* Rb3Ho3PuO8 in R-3m: ML-r2SCAN+U (remark: 4f levels left out) estimated band gap E_g 1.89 eV